{"formula": "Ag₃Ga₂Zn₂", "sg": "C2/m, No. 12", "xc": "ML-r2SCAN meta-GGA", "reflectance at a wavelength of 550 nm [%]": 75.0}
{"formula": "Sc10InTe2S12", "sg": "P21/m", "xc": "ML-r2SCAN meta-GGA", "reflectance at a wavelength of 550 nm [%]": 27.9}
{"formula": "PdSc₅Ta₆", "sg": "C2/m, No. 12", "xc": "ML-r2SCAN+rVV10", "reflectance at a wavelength of 550 nm [%]": 53.9}
{"formula": "Ir2CaAs", "sg": "Cmcm", "xc": "ML-r2SCAN meta-GGA", "reflectance at a wavelength of 550 nm [%]": 48.8}
{"formula": "InSc₂Y", "sg": "P4/mmm, No. 123", "xc": "ML-r2SCAN meta-GGA", "reflectance at a wavelength of 550 nm [%]": 50.2}
{"formula": "Ba₄Ca₂Co₉Rh₃", "sg": "I4/mmm, No. 139", "xc": "ML-r2SCAN meta-GGA", "reflectance at a wavelength of 550 nm [%]": 48.9}
{"formula": "ScSe", "sg": "Cmcm", "xc": "ML-r2SCAN+rVV10", "reflectance at a wavelength of 550 nm [%]": 28.6}
{"formula": "Ba₂GaSc₄Sn₃", "sg": "P-4m2, No. 115", "xc": "ML-r2SCAN meta-GGA", "reflectance at a wavelength of 550 nm [%]": 44.5}
{"formula": "Ga₆Ge₅Lu₅Zn₈", "sg": "P4/mmm, No. 123", "xc": "ML-r2SCAN meta-GGA", "reflectance at a wavelength of 550 nm [%]": 62.2}
{"formula": "MgPd2Zn3", "sg": "P6/mmm", "xc": "ML-r2SCAN meta-GGA", "reflectance at a wavelength of 550 nm [%]": 63.5}
{"formula": "LaPtZnZr", "sg": "F-43m, No. 216", "xc": "ML-r2SCAN meta-GGA", "reflectance at a wavelength of 550 nm [%]": 48.8}
{"formula": "Al₉Au₄La₁₁", "sg": "Pbcm, No. 57", "xc": "ML-r2SCAN meta-GGA", "reflectance at a wavelength of 550 nm [%]": 58.2}
{"formula": "AlNi₄Ti", "sg": "C2/m, No. 12", "xc": "ML-r2SCAN meta-GGA", "reflectance at a wavelength of 550 nm [%]": 51.2}
{"formula": "Bi₃Fe₄MoPt₆", "sg": "Fd-3m, No. 227", "xc": "ML-r2SCAN meta-GGA", "reflectance at a wavelength of 550 nm [%]": 58.0}
{"formula": "Ta2In3", "sg": "C2/m", "xc": "ML-r2SCAN meta-GGA", "reflectance at a wavelength of 550 nm [%]": 52.6}
{"formula": "Sc3TiPt4", "sg": "P4/mmm", "xc": "ML-r2SCAN meta-GGA", "reflectance at a wavelength of 550 nm [%]": 49.2}
{"formula": "BIr₄Sr₄", "sg": "P4₂/nmc, No. 137", "xc": "ML-r2SCAN+rVV10", "reflectance at a wavelength of 550 nm [%]": 43.8}
{"formula": "Ba3Pt3Y2", "sg": "P63/mmc", "xc": "ML-r2SCAN meta-GGA", "reflectance at a wavelength of 550 nm [%]": 49.7}
{"formula": "LaNi₃Ta₂", "sg": "P6/mmm, No. 191", "xc": "ML-r2SCAN meta-GGA", "reflectance at a wavelength of 550 nm [%]": 55.1}
{"formula": "Ge₇PdPt₆Rh₄Sc₂", "sg": "P-4m2, No. 115", "xc": "ML-r2SCAN meta-GGA", "reflectance at a wavelength of 550 nm [%]": 51.9}
{"formula": "AsInSc₄Se₂", "sg": "P2/m, No. 10", "xc": "ML-r2SCAN meta-GGA", "reflectance at a wavelength of 550 nm [%]": 39.8}
{"formula": "GaHf₂Ni₄Y", "sg": "C2/m, No. 12", "xc": "ML-r2SCAN meta-GGA", "reflectance at a wavelength of 550 nm [%]": 50.8}
{"formula": "Mo₄Pd", "sg": "C2/m, No. 12", "xc": "ML-r2SCAN meta-GGA", "reflectance at a wavelength of 550 nm [%]": 62.6}
{"formula": "AgCuLaY", "sg": "F-43m, No. 216", "xc": "ML-r2SCAN meta-GGA", "reflectance at a wavelength of 550 nm [%]": 43.7}
{"formula": "Ac4Br5Cl", "sg": "C2/m", "xc": "ML-r2SCAN+rVV10", "reflectance at a wavelength of 550 nm [%]": 34.8}
{"formula": "NdO₄₇Ru₁₆Ti₇", "sg": "P31m, No. 157", "xc": "ML-r2SCAN+U", "reflectance at a wavelength of 550 nm [%]": 27.1}
{"formula": "La2Rh2Cu5", "sg": "R-3m", "xc": "ML-r2SCAN meta-GGA", "reflectance at a wavelength of 550 nm [%]": 56.4}
{"formula": "As₃GaGe₂Sb₄Sn₆", "sg": "R-3m, No. 166", "xc": "ML-r2SCAN meta-GGA", "reflectance at a wavelength of 550 nm [%]": 73.5}
{"formula": "Mn4Au2O", "sg": "Fd-3m", "xc": "ML-r2SCAN meta-GGA", "reflectance at a wavelength of 550 nm [%]": 45.3}
{"formula": "Bi₃Ca₆O₂", "sg": "I4/mmm, No. 139", "xc": "ML-r2SCAN+rVV10", "reflectance at a wavelength of 550 nm [%]": 21.7}
{"formula": "CaCuF₆Tl", "sg": "P4₂nm, No. 102", "xc": "ML-r2SCAN meta-GGA", "reflectance at a wavelength of 550 nm [%]": 6.5}
{"formula": "Ca₂Ge₄Ni₃Pd", "sg": "P-4m2, No. 115", "xc": "ML-r2SCAN meta-GGA", "reflectance at a wavelength of 550 nm [%]": 57.6}